Zn4Fe5Ir15 in #186, (21-30) surface plane by ML-r2SCAN meta-GGA → work function 4.82 eV
Ti3Sn in #225, (110) surface plane by ML-r2SCAN meta-GGA → work function 4.14 eV
CrAl2Ge in I4/mmm, (114) surface by ML-DFT-LDA → work function 4.51 eV
LuAl2 in #146, (10-14) surface plane by ML-r2SCAN meta-GGA → work function 3.78 eV
La2Bi in I4/mmm, (100) surface by ML-r2SCAN meta-GGA → work function 2.88 eV
Rh5Cs2 in #12, (001) surface plane by ML-r2SCAN meta-GGA → work function 1.86 eV
Nb2RuB2 in #127, (301) surface plane by ML-r2SCAN meta-GGA → work function 4.21 eV
Li2CaNi in #225, (311) surface plane by ML-r2SCAN meta-GGA → work function 2.69 eV